Predictions of a model fitted to DFT (not calculations).

Q: What does ML-r2SCAN+rVV10 give for rhombohedral Ac$_3$BiTe$_3$ [No. 161]?
A: The modulus of rigidity (G) is 27.5 GPa.

Q: What does ML-r2SCAN+rVV10 give for cubic Ra$_2$CdNpO$_6$ [No. 225]?
A: The modulus of rigidity (G) is 52 GPa.

Task: estimate the ML-r2SCAN+rVV10 result for Ba2IrBi2 [I4/mmm].
Answer: modulus of rigidity (G) 16.3 GPa

Task: estimate the ML-DFT (r2SCAN) result for Ni3Ga2As [P-6m2].
Answer: modulus of rigidity (G) 64 GPa

Q: What does ML-DFT (r2SCAN) give for Ba5Er8Zn4O21 [I4/m]?
A: The modulus of rigidity (G) is 69 GPa.

Task: estimate the ML-DFT (r2SCAN) result for tetragonal Ti$_2$NbGe$_2$ [No. 127].
Answer: modulus of rigidity (G) 97 GPa

Task: estimate the ML-DFT (r2SCAN) result for RuPdGa2 [Pmma].
Answer: modulus of rigidity (G) 70 GPa

Q: What does ML-DFT (r2SCAN) give for tetragonal Ni$_6$Ge$_4$Te$_3$Rh [No. 123]?
A: The modulus of rigidity (G) is 32.1 GPa.

Q: What does ML-DFT (r2SCAN) give for PtMo3Te9 [C2/c]?
A: The modulus of rigidity (G) is 15.0 GPa.

Q: What does ML-r2SCAN+rVV10 give for monoclinic La$_2$NSi$_2$ [No. 6]?
A: The modulus of rigidity (G) is 48.0 GPa.

Task: estimate the ML-DFT-PBEsol result for DyAg2Ti2 [I4/mmm].
Answer: modulus of rigidity (G) 34.5 GPa

Task: estimate the ML-r2SCAN+rVV10 result for orthorhombic Sr$_2$Pd$_3$Zn [No. 44].
Answer: modulus of rigidity (G) 28.5 GPa